{"formula": "monolayer MoSSe (S side down) on TiSe2", "xc": "ML-r2SCAN+rVV10", "unrelaxed work of separation W_sep [J m⁻²]": 0.28}
{"formula": "monolayer BiOI on Re(0001)", "xc": "ML-r2SCAN+rVV10", "unrelaxed work of separation W_sep [J m⁻²]": 0.72}
{"formula": "monolayer InSe on ZrTe2", "xc": "ML-r2SCAN+rVV10", "unrelaxed work of separation W_sep [J m⁻²]": 0.26}
{"formula": "single-layer hafnium disulfide contacted by gold(111)", "xc": "ML-r2SCAN+rVV10", "unrelaxed work of separation W_sep [J m⁻²]": 0.53}